Machine-learning estimates, not calculations

{"compound": "crystalline InGaZnO4, with Ga and Zn ordered in rows", "system": "Ba on the Zn sublattice next to Cd occupying one Zn site", "method": "ML-predicted HSE06", "binding energy (positive if they attract) (between neutral defects) [eV]": 0.06}
{"compound": "wurtzite AlN", "system": "Re on Al's site next to Y on Al's site", "method": "surrogate HSE06", "neutral-state association energy [eV]": 0.28}
{"compound": "Hf0.5Zr0.5O2 in hafnia's polar orthorhombic form, with Hf and Zr in alternate (001) planes", "system": "nearest-neighbor pair of interstitial N and W on the Zr site", "method": "surrogate HSE06", "binding energy (positive if they attract) (W_Zr(-1) + N_i(-1) → W_Zr–N_i(-2)) [eV]": 0.26}
{"compound": "bixbyite In2O3", "system": "nearest-neighbor pair of an In_i interstitial and a Li_In substitution", "method": "ML-predicted HSE06", "binding energy with the Fermi level at the conduction band's bottom [eV]": 4.22}
{"compound": "β-Ga2O3", "system": "1NN complex of Li at a site normally held by Ga with a single Sr atom replacing Ga", "method": "ML-HSE06", "neutral complex dissociation energy [eV]": 2.02}
{"compound": "wurtzite GaN", "system": "complex of a Hf_Ga substitution and an extra, interstitial chromium atom", "method": "surrogate HSE06", "binding energy (positive if they attract) (Hf_Ga(+1) + Cr_i(+2) → Hf_Ga–Cr_i(+3)) [eV]": -0.83}
{"compound": "cubic BN", "system": "first-neighbour pair formed by Mo at a site normally held by B and C substituting for N", "method": "estimated HSE06", "binding energy when E_F lies at the conduction band's bottom [eV]": -0.29}
{"compound": "alpha-Al2O3", "space_group": "R-3c", "system": "nearest-neighbour configuration of Ni occupying one Al site and Be on the Al sublattice", "method": "ML-estimated HSE06", "pair binding energy for a Fermi level at mid-gap [eV]": -0.3}
{"compound": "cuprite Cu2O", "system": "germanium atom occupying a copper site next to nitrogen at an oxygen site", "method": "estimated HSE06", "binding energy of the complex formed via Ge_Cu(+1) + N_O(-1) → Ge_Cu–N_O(0) [eV]": 1.12}
{"compound": "β-Si3N4", "space_group": "P63/m", "system": "one Zn atom in place of a host Si atom in the first coordination shell of interstitial H", "method": "ML-HSE06", "energy gain upon Zn_Si(-2) + H_i(-1) → Zn_Si–H_i(-3) [eV]": -0.88}
{"compound": "diamond cubic Si", "system": "complex of substitutional B on the Si sublattice and Pd in place of one Si atom", "method": "estimated HSE06", "binding energy when E_F lies at mid-gap [eV]": 0.23}
{"compound": "HfSiO4", "space_group": "I41/amd", "system": "substitutional Zn on the Si site immediately neighbouring the Si monovacancy", "method": "estimated HSE06", "binding energy at E_F = the valence band's top [eV]": 0.59}
{"compound": "sinoite (Si2N2O)", "system": "substitutional S on the O site immediately neighbouring a vacant N site", "method": "ML-predicted HSE06", "binding energy for E_F pinned at the conduction band's bottom [eV]": 0.43}
{"compound": "alpha-quartz SiO2", "space_group": "P3221", "system": "P on Si's site next to interstitial Cu", "method": "ML-predicted HSE06", "association energy for P_Si(+1) + Cu_i(+2) → P_Si–Cu_i(+3) [eV]": -2.03}
{"compound": "4H-SiC", "space_group": "P63mc", "system": "single Pd atom replacing C as a nearest neighbour of substitutional Cd on the Si site", "method": "ML-HSE06", "reaction energy gain for Cd_Si(-2) + Pd_C(-1) → Cd_Si–Pd_C(-3) [eV]": -0.29}
{"compound": "rutile SnO2", "system": "substitutional Nb on the Sn site and Nb substituting for Sn on neighbouring sites", "method": "ML-predicted HSE06", "neutral complex dissociation energy [eV]": -0.18}